RhTe2/diamond (001) metal-semiconductor junction / ML-r2SCAN with HSE06 band edges (remark: this method failed a lab check) / Schottky barrier Φn 4.16 eV
ZrH/SiGe (110) metal-semiconductor junction / ML-r2SCAN with HSE06 band edges (remark: this method failed a lab check) / Schottky barrier Φn 0.57 eV
TaB2 on Ge(111) / ML-r2SCAN with HSE06 band edges (remark: this method failed a lab check) / Schottky barrier Φn 0.65 eV
GdSi2/InGaAs2 (001) metal-semiconductor junction / ML-r2SCAN with HSE06 band edges (remark: this method failed a lab check; 4f levels left out) / Schottky barrier Φn -0.23 eV
YCu2/N-terminated diamond (001) metal-semiconductor junction / ML-r2SCAN with HSE06 band edges (remark: this method failed a lab check) / Schottky barrier Φn 3.51 eV
Rh2Sn on Si(001), with segregated Hf / ML-r2SCAN with HSE06 band edges (remark: this method failed a lab check) / Schottky barrier Φn 0.59 eV
Y3Ge5/c-BN (001) metal-semiconductor junction / ML-r2SCAN with HSE06 band edges (remark: this method failed a lab check) / Schottky barrier Φn 3.54 eV
PdSn on Si(111) / ML-r2SCAN with HSE06 band edges (remark: this method failed a lab check) / Schottky barrier Φn 0.65 eV
ZrB12/6H-SiC (000-1) metal-semiconductor junction / ML-r2SCAN with HSE06 band edges (remark: this method failed a lab check) / Schottky barrier Φn 1.50 eV
PdGa/4H-SiC (0001) metal-semiconductor junction / ML-r2SCAN with HSE06 band edges (remark: this method failed a lab check) / Schottky barrier Φn 1.60 eV
Ir on ZnO(0001) / ML-r2SCAN with HSE06 band edges (remark: this method failed a lab check) / Schottky barrier Φn 1.10 eV
LaPb3 on O-terminated diamond(110) / ML-r2SCAN with HSE06 band edges (remark: this method failed a lab check) / Schottky barrier Φn 3.97 eV